compound  space group  theory  widest phononic band gap [cm^-1]
Rb5NaNiSi2O8  C2/c  ML-r2SCAN+U  190
Al2CoGe2  C2/m  ML-r²SCAN  5
SnCdK2  Cmcm  ML-r²SCAN  6
VGaSr2O6  I4/m  ML-r²SCAN  89
Sc3BiS6  P21/m  ML-r²SCAN  0
Mg2C  Fm-3m  ML-r²SCAN  0
Zn3Cu2  C2/m  ML-r2SCAN+rVV10  0
Mg2DySbO6  P1  ML-r²SCAN  25
C7H7CdFS6  C2/c  ML-r2SCAN+rVV10  1456
Na2KBN2  I4/mmm  ML-r²SCAN  648
CuScSe2  P2/m  ML-r2SCAN+rVV10  5
Rb2Zn3H4As4O12  R-3m  ML-r2SCAN+U  1616
Ga6ZrMg6Ca12N2  P63/mmc  ML-r²SCAN  73
C16H16N4O  P-1  ML-r²SCAN  1269
YNbPd2Se5  Cm  ML-r2SCAN+rVV10  12
RuSr2H6  Fm-3m  ML-r²SCAN  609